Machine-learning estimates, not calculations

ML-estimated HSE06 hybrid DFT run on theta-Al2O3 (C2/m), As_Al–Be_Al pair finished: pairing energy (As_Al•• + Be_Al′ -> (As_Al–Be_Al)•, positive = bound) = 1.15 eV
estimated HSE06 hybrid DFT run on GaP, Ba_Ga–N_i pair finished: pairing energy (Ba_Ga• + N_i• -> (Ba_Ga–N_i)••, positive = bound) = 0.5 eV
ML-HSE06 hybrid DFT run on Si, Pd_Si–V_Si pair finished: pairing energy (Pd_Si′ + V_Si′ -> (Pd_Si–V_Si)′′, positive = bound) = 3.11 eV
estimated HSE06 hybrid DFT run on AlN, N_Al–Mn_i pair finished: pairing energy (N_Al• + Mn_i•• -> (N_Al–Mn_i)•••, positive = bound) = 1.46 eV
estimated HSE06 hybrid DFT run on anatase TiO2, Hf_Ti–V_O pair finished: pairing energy (Fermi level at the host's own trapped hole's level, positive = bound) = -0.21 eV
ML-estimated HSE06 hybrid DFT run on β-Si3N4 (P63/m), Na_Si–P_N pair finished: pairing energy (n-type limit, EF = Ec, positive = bound) = -0.59 eV
ML-predicted HSE06 hybrid DFT run on CdTe, V_Cd–Fe_i pair finished: pairing energy (neutral defects, positive = bound) = 1.81 eV
estimated HSE06 hybrid DFT run on β-Ga2O3, Si_O–Zr_Ga pair finished: pairing energy (Si_O′′ + Zr_Ga• -> (Si_O–Zr_Ga)′, positive = bound) = 0.76 eV
ML-estimated HSE06 hybrid DFT run on o-HfO2 (Pca21), Nb_Hf–Sc_Hf pair finished: pairing energy (Nb_Hf• + Sc_Hf′ -> (Nb_Hf–Sc_Hf)×, positive = bound) = 0.26 eV
surrogate HSE06 hybrid DFT run on alpha-SnO, La_Sn–Mn_i pair finished: pairing energy (La_Sn′ + Mn_i•• -> (La_Sn–Mn_i)•, positive = bound) = 0.91 eV
surrogate HSE06 hybrid DFT run on HfZrO4 (Pc), Zn_Zr–Cr_i pair, ordered alloy finished: pairing energy (Zn_Zr′′ + Cr_i′ -> (Zn_Zr–Cr_i)′′′, positive = bound) = 0.4 eV
surrogate HSE06 hybrid DFT run on zinc-blende GaAs (F-43m), Cu on Ga's site next to interstitial Ni finished: pairing energy (Cu_Ga′ + Ni_i× -> (Cu_Ga–Ni_i)′, positive = bound) = 0.74 eV